Output of a DFT surrogate for possibly hypothetical materials (not calculations)

When CaSi2Zn (space group Cmcm, #63) is calculated with ML-r2SCAN, the rigidity modulus is 38.4 GPa.
We ran ML-r²SCAN+rVV10 with HSE06 band edges on orthorhombic Zn2SnO4(001) [spinel (100)] covered by cubic NdCd(110) (remark: this method failed a lab check; 4f levels left out) and found that its n-type barrier height is -0.19 eV.